Estimated by a model fitted to DFT

Within estimated hybrid DFT (HSE06), a hydrogen interstitial adjacent to a vanadium interstitial in HfO2 (Pca2_1) (remark: shallow levels aren't counted) is found to have a charge-state transition level (+3/+2) referenced to the VBM of 3.02 eV.
The Sn_Si-O_i pair in 4H-SiC was studied in ML-predicted HSE06, where its binding energy associated with Sn_Si(0) + O_i(0) → Sn_Si–O_i(0) equals -0.11 eV.